ML-r²SCAN shifted to the HSE06 gap predicts that cubic LaBe$_{2}$Al$_{4}$Cu$_{3}$GeO$_{16}$ (space group Im$\bar{3}$, No. 204) has an ideal solar cell efficiency for a 0.5 μm thick absorber with direct absorption only of 7.1 %.
ML-r²SCAN+rVV10 shifted to the HSE06 gap gives rhombohedral NaBi$_{2}$PaTe$_{6}$ (space group R3, No. 146) an ideal solar cell efficiency for a 0.5 μm thick absorber with direct absorption only of 25.4 %.
ML-r²SCAN shifted to the HSE06 gap gives tetragonal Na$_{3}$CdSiTe$_{6}$As$_{5}$ (space group I4$_{1}$md, No. 109) an ideal solar cell efficiency for a 0.5 μm thick absorber with direct absorption only of 24.4 %.
ML-r²SCAN shifted to the HSE06 gap gives monoclinic LaV$_{3}$O$_{9}$ (space group P2$_{1}$/m, No. 11) an ideal solar cell efficiency for a 0.5 μm thick absorber with direct absorption only of 0.1 %.
ML-r²SCAN shifted to the HSE06 gap predicts that monoclinic Ba$_{4}$Sb$_{3}$O$_{10}$ (space group Cm, No. 8) has an ideal solar cell efficiency for a 0.5 μm thick absorber with direct absorption only of 9.1 %.
ML-r²SCAN shifted to the HSE06 gap gives RbNaSbF5 (space group I41/amd) an ideal solar cell efficiency for a 0.5 μm thick absorber with direct absorption only of 0.1 %.
ML-r²SCAN shifted to the HSE06 gap predicts that monoclinic RbPdF$_{5}$ (space group C2/c, No. 15) has an ideal solar cell efficiency for a 0.5 μm thick absorber with direct absorption only of 3.4 %.
ML-r²SCAN shifted to the HSE06 gap predicts that H26C34BrNO4 (space group P-1) has an ideal solar cell efficiency for a 0.5 μm thick absorber with direct absorption only of 2.4 %.
ML-r²SCAN shifted to the HSE06 gap predicts that trigonal Ni$_{2}$(OH)$_{2}$BrCl (space group P3m1, No. 156) has an ideal solar cell efficiency for a 0.5 μm thick absorber with direct absorption only of 0.1 %.
ML-r²SCAN+rVV10 shifted to the HSE06 gap predicts that monoclinic SnC$_{2}$O$_{4}$ (space group C2/c, No. 15) has an ideal solar cell efficiency for a 0.5 μm thick absorber with direct absorption only of 0.2 %.
ML-r²SCAN+rVV10 shifted to the HSE06 gap gives monoclinic K$_{2}$NaNpSe$_{4}$ (space group P2/m, No. 10) an ideal solar cell efficiency for a 0.5 μm thick absorber with direct absorption only of 26.1 %.
ML-r²SCAN+rVV10 shifted to the HSE06 gap gives AsTeCl (space group P3m1) an ideal solar cell efficiency for a 0.5 μm thick absorber with direct absorption only of 21.5 %.
ML-r²SCAN+rVV10 shifted to the HSE06 gap predicts that tetragonal K$_{2}$ZnV$_{2}$O$_{7}$ (space group P4$_{2}$/mnm, No. 136) has an ideal solar cell efficiency for a 0.5 μm thick absorber with direct absorption only of 0.0 %.
ML-r²SCAN shifted to the HSE06 gap predicts that Ba2YF7 (space group P21/c) has an ideal solar cell efficiency for a 0.5 μm thick absorber with direct absorption only of 0.0 %.
ML-r²SCAN shifted to the HSE06 gap predicts that trigonal Cs$_{4}$Al$_{2}$Bi$_{3}$O$_{4}$F$_{17}$ (space group P$\bar{3}$1c, No. 163) has an ideal solar cell efficiency for a 0.5 μm thick absorber with direct absorption only of 0.2 %.
ML-r²SCAN+rVV10 shifted to the HSE06 gap predicts that cubic Fr$_{2}$ThAt$_{6}$ (space group Fm$\bar{3}$m, No. 225) has an ideal solar cell efficiency for a 0.5 μm thick absorber with direct absorption only of 1.3 %.
ML-r²SCAN+rVV10 shifted to the HSE06 gap predicts that RbAgHfTe2S (space group P21/m) has an ideal solar cell efficiency for a 0.5 μm thick absorber with direct absorption only of 16.4 %.
ML-r²SCAN shifted to the HSE06 gap with spin–orbit coupling predicts that monoclinic Ga$_{2}$Te$_{2}$Se (space group Cc, No. 9) has an ideal solar cell efficiency for a 0.5 μm thick absorber with direct absorption only of 23.7 %.
ML-r²SCAN+rVV10 shifted to the HSE06 gap gives monoclinic LaSb$_{3}$Te$_{6}$ (space group P2$_{1}$/m, No. 11) an ideal solar cell efficiency for a 0.5 μm thick absorber with direct absorption only of 21.6 %.
ML-r²SCAN shifted to the HSE06 gap gives monoclinic Sr$_{4}$TiSn$_{5}$O$_{16}$ (space group Cm, No. 8) an ideal solar cell efficiency for a 0.5 μm thick absorber with direct absorption only of 0.0 %.
ML-r²SCAN+rVV10 shifted to the HSE06 gap predicts that triclinic Ge$_{34}$Cs$_{28}$Cl$_{4}$Cu$_{2}$N$_{2}$O$_{8}$ (space group P$\bar{1}$, No. 2) has an ideal solar cell efficiency for a 0.5 μm thick absorber with direct absorption only of 26.2 %.
ML-r²SCAN+rVV10 shifted to the HSE06 gap predicts that ScSbCl6 (space group I4/mmm) has an ideal solar cell efficiency for a 0.5 μm thick absorber with direct absorption only of 0.6 %.
ML-r²SCAN+rVV10 shifted to the HSE06 gap gives Ba2HfGeNF9 (space group Pmn21) an ideal solar cell efficiency for a 0.5 μm thick absorber with direct absorption only of 0.0 %.
ML-r²SCAN+U shifted to the HSE06 gap predicts that trigonal MnPbSeO$_{6}$ (space group P$\bar{3}$1c, No. 163) has an ideal solar cell efficiency for a 0.5 μm thick absorber with direct absorption only of 9.9 %.
ML-r²SCAN shifted to the HSE06 gap predicts that trigonal Ca$_{10}$(AsO$_{4}$)$_{6}$Se (space group P$\bar{3}$, No. 147) has an ideal solar cell efficiency for a 0.5 μm thick absorber with direct absorption only of 0.0 %.
ML-r²SCAN+U+rVV10 shifted to the HSE06 gap gives rhombohedral Na$_{2}$ZnMnBr$_{6}$ (space group R$\bar{3}$, No. 148) an ideal solar cell efficiency for a 0.5 μm thick absorber with direct absorption only of 0.0 %.
ML-r²SCAN+rVV10 shifted to the HSE06 gap gives BaSrPCl (space group C2/m) an ideal solar cell efficiency for a 0.5 μm thick absorber with direct absorption only of 21.6 %.
ML-r²SCAN+U shifted to the HSE06 gap predicts that orthorhombic CaCoGeO$_{4}$ (space group Imma, No. 74) has an ideal solar cell efficiency for a 0.5 μm thick absorber with direct absorption only of 0.1 %.
ML-r²SCAN+rVV10 shifted to the HSE06 gap predicts that triclinic C$_{12}$H$_{13}$CdCl$_{2}$B$_{5}$ (space group P$\bar{1}$, No. 2) has an ideal solar cell efficiency for a 0.5 μm thick absorber with direct absorption only of 0.0 %.
ML-r²SCAN shifted to the HSE06 gap predicts that orthorhombic AgZn$_{2}$BO$_{4}$ (space group Pmn2$_{1}$, No. 31) has an ideal solar cell efficiency for a 0.5 μm thick absorber with direct absorption only of 3.3 %.
ML-r²SCAN+rVV10 shifted to the HSE06 gap gives C2H8AgN2O4Re (space group Cc) an ideal solar cell efficiency for a 0.5 μm thick absorber with direct absorption only of 0.2 %.
ML-r²SCAN+U shifted to the HSE06 gap gives monoclinic MoO(AsO$_{4}$) (space group Cc, No. 9) an ideal solar cell efficiency for a 0.5 μm thick absorber with direct absorption only of 6.1 %.